Machine-learning estimates, not calculations

ML-r2SCAN+rVV10 gives the TiAl(101)–CuAl2-structured Mo2B(101) interface (remark: this method has passed no lab check, and failed one on pairs that react) an ideal work of separation (W_sep) of 4.1 J/m2.